# Estimates from a network trained on simulations (not simulated directly)

We ran ML-r2SCAN+rVV10 on Cu3Au(111) on NbC(110) (rock salt structure) (remark: this method failed a lab check) and found that its W_sep is 3.2 J/m².

When Au(111) on VB(111) (CrB structure) is calculated with ML-r2SCAN+rVV10 (remark: this method failed a lab check), the W_sep is 2.9 J/m².

We ran ML-r2SCAN+rVV10 on Ce(111) on GaPO4(01−12) (berlinite structure) (remark: this method failed a lab check) and found that its W_sep is 2.3 J/m².

We ran ML-r2SCAN+rVV10 on Os (0001) on a wurtzite-structured ZnO (11−20) substrate (remark: this method failed a lab check) and found that its W_sep is 1.8 J/m².

We ran ML-r2SCAN+rVV10 on V (110) on a rock salt-structured HfN (001) substrate (remark: this method failed a lab check) and found that its W_sep is 3.6 J/m².

We ran ML-r2SCAN+rVV10 on Re (0001) on a CrB-structured NbB (010) substrate (remark: this method failed a lab check) and found that its W_sep is 4.9 J/m².

We ran ML-r2SCAN+rVV10 on Ir (111) on a rock salt-structured KCl (110) substrate (remark: this method failed a lab check) and found that its W_sep is 0.5 J/m².

When Os (0001) on an anti-rutile-structured Ti2N (110) substrate is calculated with ML-r2SCAN+rVV10 (remark: this method failed a lab check), the W_sep is 4.2 J/m².

When Al (001) on an orthorhombic perovskite-structured CaTiO3 (001) substrate is calculated with ML-r2SCAN+rVV10 (remark: this method failed a lab check), the W_sep is 1.3 J/m².

When NiAl(110) on LaInO3(100) (orthorhombic perovskite structure) is calculated with ML-r2SCAN+rVV10 (remark: this method failed a lab check), the W_sep is 1.8 J/m².

We ran ML-r2SCAN+rVV10 on Ni (111) on a FeSi-structured RhSi (110) substrate (remark: this method failed a lab check) and found that its W_sep is 3.7 J/m².

We ran ML-r2SCAN+rVV10 on Nb (110) on a bixbyite-structured Sc2O3 (110) substrate (remark: this method failed a lab check) and found that its W_sep is 1.7 J/m².